Estimates, from a fitted model

Columns: ML-estimated bulk modulus B [GPa]; ML-estimated thermal conductivity k [W/m·K]; ML-estimated highest phonon frequency [THz]; ML-estimated rigidity [gigapascals]
Cmmm V5Ga6, 137 6.0 9.47 82
YbSi, 78 14.9 9.99 46.0
Tl2S3, 23.9 0.74 11.6 10.0
Ce9Tl10, 52 6.8 3.15 20.3
Na2PtBr6, 15.6 0.78 7.45 6.4
Mo3C9Te22, 16.2 2.69 29.2 9.3
monoclinic AgAu0.4Tb0.6O2 (P21/c), 112 1.61 18.4 32.7
Ir2C, 325 27.8 18.3 130
Ca2OSO3, 60 2.81 31.3 29.1
Zr6B0.94Mn0.06Cl14, 31.8 2.25 16.2 15.7
Ir0.97Ru0.03, 350 123 6.06 212
MnGe2, 93 10.6 7.74 60
KBaF3, 40.1 2.42 9.08 19.4
NaAs, 26.3 1.38 7.53 13.5
Na3O3Sb, 37.6 2.03 18.6 21.7
CsNiHSO5, 37.2 1.84 64.3 19.8
tetragonal LaCuAs2 (P4/nmm), 86 14.0 5.97 38.6
AuSCl7, 9.0 0.93 17.7 4.25
ErNbS4, 76 1.73 12.5 29.4
tetragonal SiAsCl (P4/nmm), 19.4 4.85 16.0 10.9
SrFe2Sb2, 53 2.16 6.85 24.5
P63/mmc Ca6Y2Ti4O17, 136 2.23 23.7 74
CuIrSO, 137 6.5 18.2 39.7
tetragonal Ti0.86Ga0.14O2 (P42/mnm), 211 4.41 25.2 103
Mg0.99Al1.998Cr0.002Zn0.01O4, 199 14.1 23.3 111
Ba0.42Ni4Sb0.7Sn11.3, 85 19.6 6.19 38.8
MoN0.799O0.141, 317 15.6 20.2 143
Ca3Ho4O9, 124 2.30 20.0 65
ScFeAsO4, 92 2.44 24.3 39.1
OsBO3, 228 18.5 35.8 96
Sr3As2, 39.4 1.51 5.34 20.4
Sr0.4Ba0.6O, 80 2.10 8.29 43.1